Formula; Functional; Remark; Static dielectric constant
amorphous Ge53Te23Se19S5; ML-DFT (r2SCAN); a learned potential made the glass; 26.0
amorphous silicon-boron-nitrogen (54 at.% Si, 30 at.% B and 16 at.% N, 2.852 g/cm3); ML-DFT (r2SCAN); a learned potential made the glass; 19.5
amorphous La–Te–S (9 at.% La, 52 at.% Te and 39 at.% S); ML-DFT (r2SCAN); a learned potential made the glass; 26.6
amorphous Ga68Ti32 oxide; ML-DFT (r2SCAN); a learned potential made the glass; 15.3
amorphous Ge–As–S (45 at.% Ge, 36 at.% As and 19 at.% S); ML-DFT (r2SCAN); a learned potential made the glass; 19.8
amorphous Al51Ge30Co19 oxynitride with 36% N; ML-DFT (r2SCAN); a learned potential made the glass; 10.6
amorphous SnScOx (Sn:Sc = 85:15); ML-DFT (r2SCAN); a learned potential made the glass; 15.0
amorphous Sb–Se–S (44 at.% Sb, 20 at.% Se and 36 at.% S); ML-DFT (r2SCAN); a learned potential made the glass; 24.4
amorphous germanium silicon titanium oxide (Si/(Ge+Si+Ti) = 0.32, Ti/(Ge+Si+Ti) = 0.26); ML-DFT (r2SCAN); a learned potential made the glass; 6.80
amorphous Y44Si42Al14 oxide; ML-DFT (r2SCAN); a learned potential made the glass; 10.5
amorphous Al₀.₃₃Ge₀.₃₃Si₀.₂₅B₀.₀₉Ox; ML-DFT (r2SCAN); a learned potential made the glass; 5.71
amorphous La₀.₃₄Si₀.₃₂Ti₀.₂₃P₀.₁₁Ox; ML-DFT (r2SCAN); a learned potential made the glass; 14.3
amorphous Al-Pb-O-N (cation ratio Al:Pb = 57:43, N/(N+O) = 0.18); ML-DFT (r2SCAN); a learned potential made the glass; 14.5
amorphous Zn₀.₄₅Sn₀.₄₂Ga₀.₁₃Ox; ML-DFT (r2SCAN); a learned potential made the glass; 14.2
amorphous Ge–Sb–S (21 at.% Ge, 42 at.% Sb and 37 at.% S); ML-DFT (r2SCAN); a learned potential made the glass; 24.8
amorphous HfAlNaOx (Hf:Al:Na = 79:16:5); ML-DFT (r2SCAN); a learned potential made the glass; 17.1
amorphous Zr59Ba41 oxide; ML-DFT (r2SCAN); a learned potential made the glass; 18.1
amorphous Zn–As–Te (16 at.% Zn, 18 at.% As and 66 at.% Te); ML-DFT (r2SCAN); a learned potential made the glass; 25.1
amorphous La45N41C14 at 2.666 g/cm³; ML-DFT (r2SCAN); a learned potential made the glass; 20.3
amorphous Sn₀.₇₁Ga₀.₂₃Zr₀.₀₆Ox; ML-DFT (r2SCAN); a learned potential made the glass; 14.4
amorphous B₀.₅₄K₀.₂₃Si₀.₂₃Ox; ML-DFT (r2SCAN); a learned potential made the glass; 5.04
amorphous Zr–Si–H (53 at.% Zr, 41 at.% Si and 6 at.% H, 2.975 g/cm3); ML-DFT (r2SCAN); a learned potential made the glass; 17.8
amorphous Sc–B–C (32 at.% Sc, 43 at.% B and 25 at.% C, 2.679 g/cm3); ML-DFT (r2SCAN); a learned potential made the glass; 17.5
amorphous Hf-Zr-O-N (cation ratio Hf:Zr = 73:27, N/(N+O) = 0.24); ML-DFT (r2SCAN); a learned potential made the glass; 23.7
amorphous In–Ge–Se (17 at.% In, 44 at.% Ge and 39 at.% Se); ML-DFT (r2SCAN); a learned potential made the glass; 25.6
amorphous Ba82Zr18 oxide; ML-DFT (r2SCAN); a learned potential made the glass; 17.7
amorphous Al-Si-O-N (cation ratio Al:Si = 55:45, N/(N+O) = 0.5); ML-DFT (r2SCAN); a learned potential made the glass; 8.5
amorphous Si71B21Li8 oxide; ML-DFT (r2SCAN); a learned potential made the glass; 4.05
amorphous Ta84Zr11Ga5 oxide; ML-DFT (r2SCAN); a learned potential made the glass; 18.6
amorphous Nb–Ge–Te–Se (26 at.% Nb, 45 at.% Ge, 3 at.% Te and 26 at.% Se); ML-DFT (r2SCAN); a learned potential made the glass; 20.6
amorphous As42Se36S22; ML-DFT (r2SCAN); a learned potential made the glass; 10.3
amorphous Ta–Se (9 at.% Ta and 91 at.% Se); ML-DFT (r2SCAN); a learned potential made the glass; 9.9